Predictions of a model fitted to DFT for possibly hypothetical materials (not simulated directly):

When the Bi<sub>2</sub>TeO<sub>6</sub>(010)/YCuS<sub>2</sub>(100) interface is calculated with ML-r2SCAN+rVV10 with HSE06 band edges, the valence band offset of Bi<sub>2</sub>TeO<sub>6</sub> with respect to YCuS<sub>2</sub> is -1.86 eV.
When the germanium difluoride (100)/zinc oxide (11-20) interface is calculated with ML-r2SCAN+rVV10 with HSE06 band edges, the valence band offset of GeF<sub>2</sub> with respect to ZnO is 0.48 eV.
When the lithium chloride (100)/tungsten diselenide (0001) interface is calculated with ML-r2SCAN+rVV10 with HSE06 band edges, the valence band offset of LiCl with respect to WSe<sub>2</sub> is -2.81 eV.
When Fm-3m CaF2(111) on P4/nmm LaCuOS(001) is calculated with ML-r2SCAN+rVV10 with HSE06 band edges, the valence band offset of CaF<sub>2</sub> with respect to LaCuOS is -5.46 eV.
We ran ML-r2SCAN+rVV10 with HSE06 band edges on the lanthanum niobate (010)/barium nickelate (10-10) interface and found that its valence band offset of LaNbO<sub>4</sub> with respect to BaNiO<sub>3</sub> is -0.69 eV.
We ran ML-r2SCAN+rVV10 with HSE06 band edges on the OsAs<sub>2</sub>(010)/barium hexafluorotitanate (10-10) interface and found that its valence band offset of OsAs<sub>2</sub> with respect to BaTiF<sub>6</sub> is 5.02 eV.
We ran ML-r2SCAN+rVV10 with HSE06 band edges on the lanthanum oxysulfide (0001)/AgYTe<sub>2</sub>(001) interface and found that its valence band offset of La<sub>2</sub>O<sub>2</sub>S with respect to AgYTe<sub>2</sub> is -1.82 eV.
When Pm-3m K3AuO(110) on P-4m2 AlInP2(001) [zincblende (100)] is calculated with ML-r2SCAN+rVV10 with HSE06 band edges, the valence band offset of K<sub>3</sub>AuO with respect to AlInP<sub>2</sub> is -0.07 eV.
We ran ML-r2SCAN+rVV10 with HSE06 band edges on the potassium arsenide (0001)/yttrium platinum antimonide (110) interface and found that its valence band offset of K<sub>3</sub>As with respect to YPtSb is -1.11 eV.
When Fm-3m SrF2(111) on Pnna GeAsSe(001) is calculated with ML-r2SCAN+rVV10 with HSE06 band edges, the valence band offset of SrF<sub>2</sub> with respect to GeAsSe is -3.36 eV.
When the molybdenum diselenide (0001)/lead metaantimonate (11-20) interface is calculated with ML-r2SCAN+rVV10 with HSE06 band edges, the valence band offset of MoSe<sub>2</sub> with respect to PbSb<sub>2</sub>O<sub>6</sub> is 1.90 eV.
We ran ML-r2SCAN+rVV10 with HSE06 band edges on the Mg<sub>4</sub>Ta<sub>2</sub>O<sub>9</sub>(0001)/monoclinic bismuth vanadate (11-1) interface, fit 4 and found that its valence band offset of Mg<sub>4</sub>Ta<sub>2</sub>O<sub>9</sub> with respect to BiVO<sub>4</sub> is -0.64 eV.
We ran ML-r2SCAN+rVV10 with HSE06 band edges on the tin selenide (100) [Pnma]/potassium zinc fluoride (100) interface and found that its valence band offset of SnSe with respect to KZnF<sub>3</sub> is 3.15 eV.
When the LaSb<sub>5</sub>O<sub>12</sub>(10-11)/lanthanum oxytelluride (101) interface is calculated with ML-r2SCAN+rVV10 with HSE06 band edges, the valence band offset of LaSb<sub>5</sub>O<sub>12</sub> with respect to La<sub>2</sub>O<sub>2</sub>Te is -2.78 eV.
When the xenon tetrafluoride (11-1)/YNiSb(110) interface, fit 2 is calculated with ML-r2SCAN+rVV10 with HSE06 band edges, the valence band offset of XeF<sub>4</sub> with respect to YNiSb is -2.58 eV.
We ran ML-r2SCAN+rVV10 with HSE06 band edges on the sodium fluoride (100)/silica(100) [P4<sub>1</sub>2<sub>1</sub>2] interface and found that its valence band offset of NaF with respect to SiO<sub>2</sub> is -0.49 eV.
When the NdPdBi(100)/AlInP<sub>2</sub>(112) [zincblende (110)] interface is calculated with ML-r2SCAN+rVV10 with HSE06 band edges (remark: 4f levels left out), the valence band offset of NdPdBi with respect to AlInP<sub>2</sub> is 1.41 eV.
When the rubidium fluoride (100)/hexagonal copper aluminum oxide (10-10) interface is calculated with ML-r2SCAN+rVV10 with HSE06 band edges, the valence band offset of RbF with respect to CuAlO<sub>2</sub> is -3.29 eV.
When the bismuth oxyfluoride (001)/aluminum carbide (0001) interface is calculated with ML-r2SCAN+rVV10 with HSE06 band edges, the valence band offset of BiOF with respect to Al<sub>4</sub>C<sub>3</sub> is -3.48 eV.
When F-43m BP(110) on R-3m RbHoS2(11-20), fit 2 is calculated with ML-r2SCAN+rVV10 with HSE06 band edges (remark: 4f levels left out), the valence band offset of BP with respect to RbHoS<sub>2</sub> is 1.10 eV.
When P21/m HfSe3(001) on Fd-3m Si(100), fit 2 is calculated with ML-r2SCAN+rVV10 with HSE06 band edges, the valence band offset of HfSe<sub>3</sub> with respect to Si is -0.04 eV.
We ran ML-r2SCAN+rVV10 with HSE06 band edges on the tin tungstate (110)/tetragonal germanium dioxide (101) interface and found that its valence band offset of SnWO<sub>4</sub> with respect to GeO<sub>2</sub> is 1.72 eV.
We ran ML-r2SCAN+rVV10 with HSE06 band edges on the sodium chloride (100)/barium stannate (110) interface and found that its valence band offset of NaCl with respect to BaSnO<sub>3</sub> is -0.37 eV.
When the orthorhombic strontium zirconate (001)/SrN<sub>6</sub>(011) interface is calculated with ML-r2SCAN+rVV10 with HSE06 band edges, the valence band offset of SrZrO<sub>3</sub> with respect to SrN<sub>6</sub> is -0.28 eV.
We ran ML-r2SCAN+rVV10 with HSE06 band edges on the titanium dioxide (101) [P4<sub>2</sub>/mnm]/barium selenide (100) interface and found that its valence band offset of TiO<sub>2</sub> with respect to BaSe is -1.55 eV.
We ran ML-r2SCAN+rVV10 with HSE06 band edges on Pm-3m CsCl(110) on C2/m Y2Si2O7(110) and found that its valence band offset of CsCl with respect to Y<sub>2</sub>Si<sub>2</sub>O<sub>7</sub> is 0.04 eV.
We ran ML-r2SCAN+rVV10 with HSE06 band edges on the gallium germanium telluride (0001)/indium phosphide (110) interface and found that its valence band offset of GaGeTe with respect to InP is 0.64 eV.
We ran ML-r2SCAN+rVV10 with HSE06 band edges on the magnesium carbonate (10-14)/germanium(100) interface, fit 2 and found that its valence band offset of MgCO<sub>3</sub> with respect to Ge is -4.68 eV.
When the bismuth dioxide (100)/Ba<sub>3</sub>As<sub>2</sub>O<sub>8</sub>(0001) interface is calculated with ML-r2SCAN+rVV10 with HSE06 band edges, the valence band offset of BiO<sub>2</sub> with respect to Ba<sub>3</sub>As<sub>2</sub>O<sub>8</sub> is 0.29 eV.
When P63mc ZnO(11-20) on I-42d AgAlS2(101) is calculated with ML-r2SCAN+rVV10 with HSE06 band edges, the valence band offset of ZnO with respect to AgAlS<sub>2</sub> is -1.14 eV.
We ran ML-r2SCAN+rVV10 with HSE06 band edges on the neodymium phosphate (001)/tin dioxide (100) interface (remark: 4f levels left out) and found that its valence band offset of NdPO<sub>4</sub> with respect to SnO<sub>2</sub> is -0.02 eV.
We ran ML-r2SCAN+rVV10 with HSE06 band edges on the magnesium silicide (110)/Cs<sub>2</sub>Se<sub>3</sub>(110) interface and found that its valence band offset of Mg<sub>2</sub>Si with respect to Cs<sub>2</sub>Se<sub>3</sub> is 0.96 eV.